Estimated by a model fitted to DFT

compound & case & functional & binding energy (neutral pair from neutral constituents, > 0 is attractive) [eV] \\
\hline
B3 AlAs & oxygen–lithium complex ($\mathrm{O_{As}}$–$\mathrm{Li_{i}}$) & ML-HSE06 & 1.72 \\